{"formula": "Ag2RuF6", "sg": "P4/mnc", "xc": "ML-DFT (r2SCAN)", "distance to the next valence band of its spin [eV]": 0.004}